crystal & functional & remark & result \\
\hline
Co2Si on β-Ga2O3(001) & ML-r²SCAN with HSE06 band edges & this method failed a lab check & Φ$_{Bn}$ 0.61 eV \\
amorphous 66SrO-34ZnO (mol%) & ML-r²SCAN with HSE06's shift & a learned potential made the glass; this method failed a lab check & estimated Tauc gap 3.25 eV \\